a Si/In₀.₅Al₀.₁₈₇₅Ga₀.₃₁₂₅As heterostructure, pseudomorphic on ZnSe(001) was studied in ML-HSE06 + spin-orbit coupling (remark: this method failed a lab check), where its valence band lineup (Si measured from In₀.₅Al₀.₁₈₇₅Ga₀.₃₁₂₅As) equals -0.17 eV.
Mg2CdAs2 (space group R-3) (at 300 K) was studied in ML-r2SCAN+rVV10, where its isotopically pure lattice thermal conductivity equals 1.23 W m⁻¹ K⁻¹.